Estimates, from a fitted model

For each compound: ML-estimated highest zone-centre phonon frequency [cm⁻¹]; ML-estimated Young's modulus [GPa]; ML-estimated formation enthalpy per atom [eV/atom]; ML-estimated total thermal conductivity [W/(cm K)]
ScCuP2Se6 | 503, 40.7, -0.64, 0.0329
Ba0.4Sr0.6Ta2O6 | 918, 200, -3.2, 0.0204
La8As2Se15 | 230, 76, -1.8, 0.0078
Ga0.7Ge0.3 | 237, 83, -0.02, 0.251
EuC5H5 | 3061, 31.1, -0.20, 0.0282
NaBSe2 (space group #122) | 764, 26.2, -0.62, 0.0248
W2TbSiC | 666, 250, -0.44, 0.164
Rb2KSc0.99Ti0.01F6 | 513, 48.1, -3.6, 0.0151
EuSr2H6 | 1303, 62, -0.63, 0.0311
Mn0.49Fe0.51CO3 | 1434, 111, -1.7, 0.0386
Fe2ZnTe4 | 226, 45.9, -0.27, 0.0270
Al3InB4O12 | 1355, 256, -2.9, 0.076
thallium oxychloride (TlOCl) | 559, 42.4, -0.9, 0.0213
CrGeO | 519, 140, -1.2, 0.085
Fe2Cd2Ti3S10 | 391, 69, -1.1, 0.0139
ZrSiO | 482, 284, -2.1, 0.215